Approximate values: calculated results with some random noise added.

Applied to Y-vacancy-assisted migration of Y-site Mg in YOF (R-3m, rhombohedral, -4 charge state) (remark: 1 of the search's elastic bands or relaxations gave no result, which could hide a lower path; The guest and the vacancy have formal charges of one sign, so they may repel, and be kept together only by the definition), approximate r²SCAN gives the energy of the highest saddle point for an impurity jump as 2.66 eV.
Question: For Ba on Hf's site next to Ba on Hf's site in monoclinic HfO2 (P21/c) (remark: the host may rearrange around Ba_Hf(0)), what is the complex binding energy for neutral pair from neutral constituents (energy cost of separating the pair) in approximate HSE06? Answer: about 1.86 eV.
For Li at an interstitial site paired with substitutional B in Si, the complex binding energy for neutral pair from neutral constituents (energy cost of separating the pair) at the approximate HSE06 level of theory is 1.7 eV.
For a system consisting of O at an interstitial site paired with F at an interstitial site in zinc blende Si₀.₅Ge₀.₅ (F-43m, chemically ordered alloy), the approximate HSE06 metastable (0/+) charge transition level below the CBM is 0.37 eV.
With approximate r²SCAN, the (3-/2-) charge transition level above the VBM for a missing W atom paired with Re replacing W in tungstenite (WS₂) (P6₃/mmc) (remark: Re_W–v_W(-3) may not be converged) is 1.50 eV.
In this work, the segregation energy E_seg from the Al₀.₂₅Ga₀.₇₅N interior for Be in place of Al or Ga at the interface of Al0.25Ga0.75N on GaN(0001) (0.95×10¹⁴ per cm²) at the approximate r²SCAN level is about -0.16 eV.
The approximate HSE06 value of the migration energy barrier along the [0 0 1] direction for Kᵢ migration in HfSiO₄ (I4₁/amd, zircon-type, +1 charge state) is about 0.2 eV.
For reference, the approximate r²SCAN mean segregation energy ΔE_seg per point defect for a (21-30) GB in Ru (configuration 2) with the two Ru atoms at the expanded and compressed sites removed is -1.31 eV.
In approximate HSE06, the energy of the highest saddle point for an impurity jump associated with Hf-vacancy-assisted migration of Hf-site Ta in HfO₂ (P2₁/c, monoclinic, -3 charge state) is 4.15 eV.
According to approximate HSE06, the energy of the highest saddle point for an impurity jump for O-vacancy-assisted migration of O-site F in TiO₂ (P4₂/mnm, rutile, +3 charge state) (remark: The guest and the vacancy have formal charges of one sign, so they may repel, and be kept together only by the definition) equals 0.63 eV.
For the copper interstitial at the interface between In₀.₅Al₀.₅P and the In₀.₅Ga₀.₅P(001) substrate (2D concentration of 1.55×10¹⁴ atoms per cm²), the segregation energy E_seg from the In₀.₅Ga₀.₅P interior at the approximate r²SCAN level of theory is -0.2 eV.
